Machine-learning estimates, not calculations

Q: What does ML-predicted r²SCAN+rVV10 give for monoclinic TaS₃(102̄)/hexagonal NbN(101̄0)?
A: The work of separation is 0.35 J/m².

Q: What does ML-predicted r²SCAN+rVV10 give for cubic ThSe(100)/trigonal Li₂CeP₂(101̄1) (remark: this method failed a lab check: work of separation)?
A: The work of separation is 1.14 J/m².

Q: What does ML-predicted r²SCAN+rVV10 give for hexagonal YCu₅(101̄0)/orthorhombic SrCaGe(001) (remark: this method failed a lab check: work of separation)?
A: The work of separation is 1.7 J/m².

Task: estimate the ML-predicted r²SCAN+rVV10 result for cubic Si(100)/rhombohedral Ga₂O₃(011̄2).
Answer: work of separation 2.1 J/m²

Q: What does ML-predicted r²SCAN+rVV10 give for I-42d CuInS2(110) on Pnma LaScO3(001)?
A: The work of separation is 1.31 J/m².

Q: What does ML-predicted r²SCAN+rVV10 give for cubic ScPt₃(110)/orthorhombic Sr₃Sn₂O₇(100) (remark: this method failed a lab check: work of separation)?
A: The work of separation is 1.25 J/m².

Task: estimate the ML-predicted r²SCAN+rVV10 result for W(110) [Im3̄m]/cubic PbSe(100) (remark: this method failed a lab check: work of separation).
Answer: work of separation 2.46 J/m²

Task: estimate the ML-predicted r²SCAN+rVV10 result for the Al₃Sc(111)/YF₃(001) interface (remark: this method failed a lab check: a work of adhesion's change between two substrates).
Answer: work of separation 0.8 J/m²

Q: What does ML-predicted r²SCAN+rVV10 give for cubic FeNi₃(111)/cubic LaPt₂(111)?
A: The work of separation is 3.15 J/m².

Q: What does ML-predicted r²SCAN+rVV10 give for tetragonal Hf₃Si₂(100)/hexagonal AuSn(101̄1)?
A: The work of separation is 2.77 J/m².

Q: What does ML-predicted r²SCAN+rVV10 give for the Li(110)/ZrSi(210) interface (remark: this method has passed no lab check, and failed one on pairs that react)?
A: The work of separation is 1.67 J/m².

Q: What does ML-predicted r²SCAN+rVV10 give for tetragonal YB₄(110)/hexagonal Mo₂GaC(0001)?
A: The work of separation is 4.58 J/m².

Task: estimate the ML-predicted r²SCAN+rVV10 result for cubic AlP(111)B/InSe(0001) [P6₃/mmc].
Answer: work of separation 0.26 J/m²

Q: What does ML-predicted r²SCAN+rVV10 give for cubic PrB₆(111)/trigonal SnS₂(0001) (remark: this method failed a lab check: work of separation)?
A: The work of separation is 0.52 J/m².

Q: What does ML-predicted r²SCAN+rVV10 give for tetragonal Nb₃B₂(110)/W(110) [Im3̄m]?
A: The work of separation is 6.98 J/m².

Task: estimate the ML-predicted r²SCAN+rVV10 result for cubic NbO(110)/tetragonal Ta₂Ni(110).
Answer: work of separation 4.05 J/m²

Task: estimate the ML-predicted r²SCAN+rVV10 result for R-3 BiI3(0001) on F-43m ZnS(100).
Answer: work of separation 0.3 J/m²

Q: What does ML-predicted r²SCAN+rVV10 give for cubic C(110)/orthorhombic InOF(101)?
A: The work of separation is 1.94 J/m².

Task: estimate the ML-predicted r²SCAN+rVV10 result for tetragonal CuAl₂(211)/cubic Pd(110).
Answer: work of separation 4.88 J/m²

Task: estimate the ML-predicted r²SCAN+rVV10 result for Im-3m W(100) on Cmc21 Ag2GeS3(100) (remark: this method failed a lab check: work of separation).
Answer: work of separation 2.58 J/m²

Q: What does ML-predicted r²SCAN+rVV10 give for hexagonal YbSi₂(112̄1)/tetragonal CaHCl(001) (remark: this method failed a lab check: work of separation)?
A: The work of separation is 0.38 J/m².

Task: estimate the ML-predicted r²SCAN+rVV10 result for cubic Ag(100)/cubic Rb₂O(110) (remark: this method failed a lab check: work of separation).
Answer: work of separation 0.69 J/m²

Q: What does ML-predicted r²SCAN+rVV10 give for cubic Ir(110)/cubic Mo₃Al₂C(110)?
A: The work of separation is 5.79 J/m².

Task: estimate the ML-predicted r²SCAN+rVV10 result for cubic Ra(110)/cubic Al(100).
Answer: work of separation 1.25 J/m²